Formula	Space group	Method	Tensile modulus [GPa]
Pd4Cu5Al	P4/mmm, #123	ML-r2SCAN	147
Sr3As2PdRu2N2	Cm	ML-r2SCAN	96